# Output of a DFT surrogate for materials that may not exist (not simulated directly)

crystal & space group & functional & formation energy per atom [eV atom⁻¹] \\
\hline
Ba$_{2}$LaO$_{6}$W & P2$_{1}$, monoclinic & ML-r²SCAN & -3.03 \\
IrMnSn & F$\bar{4}$3m, cubic & ML-r²SCAN+rVV10 & -0.30 \\
Li3Ga3SbAsTe2Br2 & Pmm2 & ML-r²SCAN+rVV10 & -0.85 \\
Sb4Te3 & R-3m & ML-rev-vdW-DF2 & -0.09 \\